Formula & Symmetry & Method & Refractive index \\
\hline
LiAcF4 & I41/a & ML-r2SCAN meta-GGA & 1.51 \\
RhAg$_{4}$La$_{3}$Cs$_{2}$F$_{18}$ & Fm-3m & ML-HSE06 hybrid DFT & 1.57 \\
MnHg$_{2}$SiS$_{4}$ & I-42m & ML-HSE06 hybrid DFT & 2.5 \\
Li$_{2}$SiGe$_{3}$P$_{6}$ & R-3c & ML-r2SCANh, of the electrons alone, at long wavelengths & 3.2 \\
V$_{2}$MgGeP$_{6}$O$_{14}$ & I4/mmm & ML-HSE06 hybrid DFT & 1.7 \\
SrB$_{2}$H$_{8}$ & Pbcn & ML-HSE06 hybrid DFT & 1.60 \\
Na2ZnSiTeS3 & Cm & ML-r2SCAN and r2SCAN+rVV10 & 2.2 \\
scheelite-type YPO$_{4}$ & - & ML-HSE06 hybrid DFT & 1.8 \\